Estimates for ideal, clean interfaces

marcasite-type NiSb2(010)/cubic ZnSe(100); surrogate r2SCAN+rVV10 (remark: this method failed a lab check: work of separation); ideal work of separation (W_sep) 0.5 J/m^2
P4mm BaTiO3(110) on Pm-3m BaSnO3(110); surrogate r2SCAN+rVV10; ideal work of separation (W_sep) 3.1 J/m^2
orthorhombic perovskite BaPbO3(001)/cubic GaSb(110); surrogate r2SCAN+rVV10; ideal work of separation (W_sep) 1.9 J/m^2
cubic SrPd2(111)/hexagonal MoTe2(0001); surrogate r2SCAN+rVV10 (remark: this method failed a lab check: work of separation); ideal work of separation (W_sep) 1.1 J/m^2
Fd-3m LaRu2(100) on Pm-3m CsAu(110); surrogate r2SCAN+rVV10 (remark: this method failed a lab check: work of separation); ideal work of separation (W_sep) 1.3 J/m^2
rhombohedral Bi(0001)/cubic HfN(100); surrogate r2SCAN+rVV10; ideal work of separation (W_sep) 1 J/m^2
L12 TmIn3(100)/trigonal Ni2In3(01-11); surrogate r2SCAN+rVV10; ideal work of separation (W_sep) 1.8 J/m^2
Pnma HfSi(001) on Fm-3m Rb2PbCl6(110); surrogate r2SCAN+rVV10 (remark: this method failed a lab check: work of separation); ideal work of separation (W_sep) 1.6 J/m^2
tetragonal FePt(001)/orthorhombic IrSi(011); surrogate r2SCAN+rVV10; ideal work of separation (W_sep) 3.7 J/m^2
tetragonal NbP(103)/hexagonal Ti2InN(0001); surrogate r2SCAN+rVV10; ideal work of separation (W_sep) 4.3 J/m^2
α-Ga(111)/orthorhombic NiSi(111); surrogate r2SCAN+rVV10; ideal work of separation (W_sep) 2.8 J/m^2
cubic Sc3InN(110)/hexagonal Nb3Te4(10-10); surrogate r2SCAN+rVV10; ideal work of separation (W_sep) 1.7 J/m^2
P63/mmc PtSb(10-10) on P21/c Pb2O3(10-1); surrogate r2SCAN+rVV10 (remark: this method failed a lab check: work of separation); ideal work of separation (W_sep) 1.2 J/m^2
rutile-type IrO2(110)/hexagonal Ru(10-10); surrogate r2SCAN+rVV10; ideal work of separation (W_sep) 3.1 J/m^2
hexagonal Al5C3N(0001)/trigonal BaMg2P2(0001); surrogate r2SCAN+rVV10; ideal work of separation (W_sep) 0.7 J/m^2
cubic HfW2(111)/hexagonal Be(0001); surrogate r2SCAN+rVV10; ideal work of separation (W_sep) 4.5 J/m^2
hexagonal Pt2Ge(10-11)/B1 NaH(100); surrogate r2SCAN+rVV10 (remark: this method failed a lab check: work of separation); ideal work of separation (W_sep) 1.6 J/m^2
orthorhombic Ru4Si3(001)/hexagonal Mo2GaC(0001); surrogate r2SCAN+rVV10; ideal work of separation (W_sep) 5 J/m^2
Cmc21 Si2N2O(110) on P21/c Sr2B2O5(100); surrogate r2SCAN+rVV10; ideal work of separation (W_sep) 1.5 J/m^2
I4/mcm CsN3(100) on P63mc ZnS(0001)A [4H polytype]; surrogate r2SCAN+rVV10; ideal work of separation (W_sep) 0.3 J/m^2
face-centered cubic Au(111)/cubic LaNi2(111); surrogate r2SCAN+rVV10; ideal work of separation (W_sep) 2.8 J/m^2
Cu3Au(111) on ThO2(111) (fluorite structure); surrogate r2SCAN+rVV10 (remark: this method failed a lab check: a work of adhesion's change between two substrates); separation work 0.9 J/m^2
Cmcm Y3Ge4(001) on P63/mmc NbSe2(0001); surrogate r2SCAN+rVV10; ideal work of separation (W_sep) 1.5 J/m^2
GdFeO3-type SrRuO3(010)/monoclinic NdS2(100); surrogate r2SCAN+rVV10 (remark: this method failed a lab check: work of separation); ideal work of separation (W_sep) 2.5 J/m^2